The numbers that follow are not calculations or measurements: all are machine-learned estimates of what the specified method would give. Some random noise has been added.

When one Mn atom in an interstitial position added to the vacancy-centred Ge4V cluster in diamond cubic Si (Fd-3m) (remark: all defects neutral) is treated with ML-predicted HSE06 hybrid DFT, the interstitial-to-cluster binding energy is 2.78 eV.
The ML-predicted HSE06 hybrid DFT data give the pair binding energy for neutral defects (positive = bound) for the Cu_Si–O_i complex in Si as 0.51 eV.
For the Au$_{\mathrm{i}}$–Co$_{\mathrm{i}}$ pair in zinc-blende Si$_{0.5}$Ge$_{0.5}$ (ordered mixed crystal), the pair binding energy (isolated defects minus complex) for neutral defects at the ML-predicted HSE06 hybrid DFT level of theory is about 0.8 eV.
With the ML-predicted HSE06 hybrid DFT functional, the binding energy (positive if they attract) (between neutral defects) for interstitial Cr next to interstitial O in diamond-cubic Ge (Fd-3m) works out to 0.8 eV.
ML-predicted HSE06 hybrid DFT predicts the trap binding energy (last interstitial only, all species neutral, positive if trapped) for a single SiV defect in diamond-cubic Ge (Fd-3m) with interstitial Na attached to be about 1.75 eV.
With ML-predicted HSE06 hybrid DFT, the binding energy Eb (energy released on pairing) for neutral defects for the Ru(i)–Mo(Ge) center in diamond-cubic germanium is about 1.79 eV.
The ML-predicted HSE06 hybrid DFT prediction for the binding energy of the complex (neutral defects, positive means attraction) of the complex formed by a S interstitial and a B interstitial in Si-I is 2.21 eV.
The ML-predicted HSE06 hybrid DFT prediction for the complex binding energy for neutral defects (energy cost of separating the pair) of the Auᵢ–Crᵢ pair in diamond-cubic Ge is 0.3 eV.
The predicted attachment energy (one extra neutral interstitial joining a neutral cluster, positive if bound) for the complex formed when one W atom in an interstitial position joins a monovacancy with two S substituted in its first shell in diamond-cubic Ge (Fd-3m, No. 227), using ML-predicted HSE06 hybrid DFT, is 2.4 eV.
For a Co–Pt defect pair (Co_{Ge}–Pt_{Ge}) in zinc-blende Si₀.₅Ge₀.₅ (an ordered alloy), we find the ML-predicted HSE06 hybrid DFT binding energy (positive if they attract) (between neutral defects) to be 0.3 eV.
Checked the ML-predicted HSE06 hybrid DFT cumulative binding energy for a vacancy decorated with two Ga on adjacent substitutional sites in Ge (remark: all defects neutral) and got 1.2 eV.
Note on a dopant-vacancy complex of composition Se3V in diamond cubic elemental silicon (No. 227) with Li at an interstitial site attached: interstitial detachment energy (cost of moving the added interstitial far from the cluster, all species neutral) with ML-predicted HSE06 hybrid DFT is 1.8 eV.
Estimated attachment energy (one extra neutral interstitial joining a neutral cluster, positive if bound) for one C atom in an interstitial position added to a vacancy whose nearest neighbours include four Ge in diamond cubic Si (Fd-3m) (ML-predicted HSE06 hybrid DFT): 5.43 eV.
ML-predicted HSE06 hybrid DFT puts the binding energy of the added interstitial for a single Li interstitial attached to a vacancy decorated with four S on adjacent substitutional sites in diamond-cubic germanium (remark: all defects neutral) at 1.4 eV.
The ML-predicted HSE06 hybrid DFT interstitial trapping energy (energy before capture minus energy after, neutral charge states throughout) for an extra Ni atom between lattice sites held at a cluster of four Zn substituted next to a vacancy in diamond cubic Si (Fd3̄m, #227) is 2.0 eV.
